# Machine-learning estimates for known or invented materials (not simulated directly)

ML-r2SCAN+rVV10 run on a-Hf0.68Si0.2Sr0.12O1.88 (remark: a learned potential made the glass) finished: energy of formation = -3.5 eV/atom
ML-r2SCAN+rVV10 run on amorphous B78C22 at 2.368 g/cm³ (remark: a learned potential made the glass) finished: energy of formation = 0.3 eV/atom
ML-r2SCAN+rVV10 run on amorphous Ta42B42Y16 oxide (remark: a learned potential made the glass) finished: energy of formation = -3.0 eV/atom
ML-r²SCAN run on amorphous Co79Ba11Zr10 (remark: a learned potential made the glass) finished: energy of formation = 0.1 eV/atom
ML-r2SCAN+rVV10 run on amorphous aluminum hafnium zirconium oxynitride (Hf/(Al+Hf+Zr) = 0.32, Zr/(Al+Hf+Zr) = 0.31, N/(N+O) = 0.5) (remark: a learned potential made the glass) finished: energy of formation = -2.5 eV/atom
ML-r2SCAN+rVV10 run on a-Ge0.61Se0.24S0.15 (remark: a learned potential made the glass) finished: energy of formation = 0.0 eV/atom
ML-r2SCAN+rVV10 run on a-Ge0.66In0.14Sc0.11W0.09O1.965 (remark: a learned potential made the glass) finished: energy of formation = -2.0 eV/atom
ML-r2SCAN+rVV10 run on a-Cu0.4Si0.56H0.04 (mass density 2.860 g cm⁻³) (remark: a learned potential made the glass) finished: energy of formation = 0.3 eV/atom
ML-r2SCAN+rVV10 run on amorphous Sb21Te66Ag13 (remark: a learned potential made the glass) finished: energy of formation = 0.0 eV/atom
ML-r2SCAN+rVV10 run on a-Si0.59Zr0.21Nb0.2O2.1 (remark: a learned potential made the glass) finished: energy of formation = -3.1 eV/atom
ML-r2SCAN+rVV10 run on a-Nb0.26Sb0.21Te0.21Se0.32 (remark: a learned potential made the glass) finished: energy of formation = -0.4 eV/atom
ML-r2SCAN+rVV10 run on a-Ta0.46Si0.28Nb0.22Ti0.04O2.34 (remark: a learned potential made the glass) finished: energy of formation = -3.0 eV/atom
ML-r2SCAN+rVV10 run on a-Ta0.82Si0.1Ba0.08O2.33 (remark: a learned potential made the glass) finished: energy of formation = -3.1 eV/atom
ML-r2SCAN+rVV10 run on amorphous Te60Zn31Sn9 oxide (remark: a learned potential made the glass) finished: energy of formation = -1.3 eV/atom
ML-r2SCAN+rVV10 run on a-Ge0.31Te0.33Se0.16S0.2 (remark: a learned potential made the glass) finished: energy of formation = -0.1 eV/atom
ML-r2SCAN+rVV10 run on a-Ge0.63Zr0.17La0.15W0.05O1.975 (remark: a learned potential made the glass) finished: energy of formation = -2.4 eV/atom
ML-r2SCAN+rVV10 run on amorphous W55Zr33Cr12 oxynitride with 5% N (remark: a learned potential made the glass) finished: energy of formation = -2.6 eV/atom
ML-r²SCAN run on Cu0.45Zr0.44B0.11 metallic glass (remark: a learned potential made the glass) finished: energy of formation = -0.1 eV/atom
ML-r²SCAN run on amorphous Ni74La18Ta8 (remark: a learned potential made the glass) finished: energy of formation = -0.2 eV/atom
ML-r2SCAN+rVV10 run on a-Sn0.55Zn0.23Al0.17Ga0.05O1.66 (remark: a learned potential made the glass) finished: energy of formation = -2.0 eV/atom
ML-r2SCAN+rVV10 run on a-In0.3Al0.29Te0.29W0.12O1.825 (remark: a learned potential made the glass) finished: energy of formation = -2.1 eV/atom
ML-r2SCAN+rVV10 run on a-Sn0.54In0.22Al0.12Zn0.12O1.71 (remark: a learned potential made the glass) finished: energy of formation = -1.9 eV/atom
ML-r2SCAN+rVV10 run on a-La0.37As0.4Sb0.23 (remark: a learned potential made the glass) finished: energy of formation = -1.0 eV/atom
ML-r2SCAN+rVV10 run on amorphous hafnium zinc oxynitride (Zn/(Hf+Zn) = 0.34, N/(N+O) = 0.38) (remark: a learned potential made the glass) finished: energy of formation = -2.4 eV/atom